Machine-learning estimates, not calculations

- F-43m BAs(111)B on R-3m KYS2(0001): ML-r2SCAN+rVV10 work of separation 0.39 J/m²